Machine-learning estimates, not calculations

surrogate r2SCAN+rVV10 run on P42/nmc Nb4O5(201) on R-3m Sr2NBr(0001) (remark: this method failed a lab check: work of separation) finished: work of separation = 0.45 J/m²
surrogate r2SCAN+rVV10 run on Re (0001)/Os (0001) stack finished: work of separation = 7.1 J/m²
surrogate r2SCAN+rVV10 run on Ag2SiO3 (001)/TiS3 (001) stack finished: work of separation = 0.51 J/m²
surrogate r2SCAN+rVV10 run on R-3m Y2C(0001) on Im-3m Mo(100) finished: work of separation = 2.89 J/m²
surrogate r2SCAN+rVV10 run on In2Ge2O7 (110)/B6As (10-11) stack finished: work of separation = 2.4 J/m²
surrogate r2SCAN+rVV10 run on Fm-3m Ac(111) on I4/mmm Li2CN2(101) (remark: this method failed a lab check: work of separation) finished: work of separation = 0.56 J/m²
surrogate r2SCAN+rVV10 run on Fm-3m TaC(100) on Fm-3m PaAs(100) finished: work of separation = 1.67 J/m²
surrogate r2SCAN+rVV10 run on Bi2In4S9 (100)/LiCl (100) stack finished: work of separation = 0.21 J/m²
surrogate r2SCAN+rVV10 run on hexagonal NbN (10-10)/hexagonal Si3N4 (10-10) stack (remark: this method failed a lab check: work of separation) finished: work of separation = 2.06 J/m²
surrogate r2SCAN+rVV10 run on ThO2 (111)/ScAl3C3 (0001) stack finished: work of separation = 1.17 J/m²
surrogate r2SCAN+rVV10 run on Im-3m Ta(110) on I41/a BaMoO4(001) (remark: this method failed a lab check: work of separation) finished: work of separation = 2 J/m²
surrogate r2SCAN+rVV10 run on rhombohedral MoS2 (0001)/LiCoO2 (0001) stack finished: work of separation = 0.51 J/m²